Surrogate-model predictions

surrogate r2SCAN+rVV10 run on Ta2N(10-10) (P-31m) deposited on AsS2(100) (P21) (remark: this method failed a lab check: work of separation) finished: W_sep = 3.06 J/m2
surrogate r2SCAN+rVV10 run on GaSb(100) (F-43m) deposited on KPrS2(10-14) (R-3m) finished: W_sep = 0.62 J/m2
surrogate r2SCAN+rVV10 run on Hf3Ge2(111) (P4/mbm) deposited on MgB2(10-10) (P6/mmm) finished: W_sep = 4.45 J/m2
surrogate r2SCAN+rVV10 run on FeNi3(100) (Pm-3m) deposited on TaNi3(001) (Pmmn) finished: W_sep = 4.49 J/m2
surrogate r2SCAN+rVV10 run on P4/nmm LaCuOS(001) on Fm-3m HgF2(110) finished: W_sep = 1.07 J/m2
surrogate r2SCAN+rVV10 run on YbHg(111) (Pm-3m) deposited on MgB2(10-11) (P6/mmm) finished: W_sep = 2.01 J/m2
surrogate r2SCAN+rVV10 run on P42/n Zr3Si(100) on R-3m Ba2NF(10-14) (remark: this method failed a lab check: work of separation) finished: W_sep = 1.86 J/m2
surrogate r2SCAN+rVV10 run on Mo3B2(201) (P4/mbm) deposited on YZn(110) (Pm-3m) finished: W_sep = 3.62 J/m2
surrogate r2SCAN+rVV10 run on Al(100) (Fm-3m) deposited on WC(11-20) (P-6m2) finished: W_sep = 3.78 J/m2
surrogate r2SCAN+rVV10 run on Ir3Si(110) (I4/mcm) deposited on TiSb2(101) (I4/mcm) finished: W_sep = 4.13 J/m2
surrogate r2SCAN+rVV10 run on PrMg(111) (Pm-3m) deposited on Cu(111) (Fm-3m) finished: W_sep = 2.25 J/m2
surrogate r2SCAN+rVV10 run on Mg(0001) (P63/mmc) deposited on Bi2Ir2O7(111) (Fd-3m) finished: W_sep = 3.17 J/m2
surrogate r2SCAN+rVV10 run on SrPd2(100) (Fd-3m) deposited on NbP(001) (I41md) finished: W_sep = 2.95 J/m2
surrogate r2SCAN+rVV10 run on CaZn2P2(0001) (P-3m1) deposited on Ag2BaSnS4(100) (I222) finished: W_sep = 0.52 J/m2
surrogate r2SCAN+rVV10 run on Ni3Sn4(100) (C2/m) deposited on ZrNi3(10-11) (P63/mmc) finished: W_sep = 3.65 J/m2
surrogate r2SCAN+rVV10 run on Fm-3m ScS(100) on Pm-3m HoHg(100) finished: W_sep = 1.87 J/m2